Machine-learning estimates, not calculations

[ML-HSE06] monoclinic HfO2, Nb-on-Hf substitution with the Nb_Hf substitutional defect as its nearest neighbour: binding energy (positive if they attract) (Nb_Hf(0) + Nb_Hf(+1) → Nb_Hf–Nb_Hf(+1)) = 0.11 eV